Estimates, from a fitted model

# ML-estimated band gap [eV]; ML-estimated characteristic Debye temperature [kelvin]; ML-estimated highest zone-centre phonon frequency [cm^-1]; ML-estimated static dielectric constant; ML-estimated ΔH_f [eV atom⁻¹]
CdSiAg<sub>2</sub>S<sub>4</sub> 2.72 230 533 9 -0.57
TaMgBa<sub>2</sub>O<sub>6</sub> 4.28 450 773 20 -3.30
Cu<sub>1.95</sub>ZnGe<sub>0.37</sub>Si<sub>0.64</sub>Se<sub>3.84</sub>S<sub>0.16</sub> 1.75 270 428 11 -0.49
Na<sub>2</sub>PSe<sub>0.3</sub>S<sub>2.7</sub> 3.21 260 578 9 -1.01
CuCoHo<sub>2</sub>O<sub>6</sub> 1.29 390 640 18 -2.54
NbTl<sub>3</sub>Se<sub>4</sub> 1.73 120 284 20 -0.58
Fd-3m Zn<sub>0.44</sub>Ca<sub>0.56</sub>Ga<sub>2</sub>O<sub>4</sub> 4.48 460 761 11 -2.41
P63mc Al0.1Ga0.9N 3.57 640 741 10 -0.81
ZrSe<sub>3</sub>O<sub>8</sub> 4.78 290 925 22 -1.61
Li<sub>2</sub>TeW<sub>0.85</sub>Mo<sub>0.15</sub>O<sub>6</sub> 3.91 330 962 14 -1.97
Ag<sub>4</sub>MgGe<sub>2</sub>Te<sub>6</sub> 0.57 160 274 15 -0.25
Nb3InO9 3.42 460 898 39 -2.66
Zn<sub>3</sub>TeS<sub>2</sub> 2.75 290 314 9 -0.88
I-42d CuAl0.28Ga0.72Te2 1.45 230 305 11 -0.39
ScCu<sub>3</sub>Te<sub>3</sub> 0.22 220 234 18 -0.59
In<sub>0.97</sub>Ga<sub>0.03</sub>Ag<sub>1.75</sub>Sb<sub>5.75</sub>Se<sub>11</sub> 0.96 170 222 61 -0.27
P2<sub>1</sub>/c MnK<sub>2</sub>As<sub>2</sub>S<sub>6</sub> 1.92 210 421 10 -0.74
Gd0.2Nd0.8Bi3O6 2.82 270 630 37 -1.87
Ag<sub>1.8652</sub>Cu<sub>0.0188</sub>Ca<sub>0.0384</sub>O 1.67 160 539 10 -0.21
Ca<sub>0.9</sub>Sr<sub>2.1</sub>WN<sub>4</sub> 2.47 340 922 14 -1.12
Ag<sub>9</sub>Cs<sub>3</sub>S<sub>16</sub>P<sub>4</sub> 2.72 190 567 9 -0.55
MnHBr 4.05 220 1040 7.8 -0.73
Y<sub>2</sub>Rb<sub>3</sub>Br<sub>9</sub> 4.94 140 205 7.8 -2.17
BaTe2H2O7.52S0.48 4.10 250 1716 10 -1.63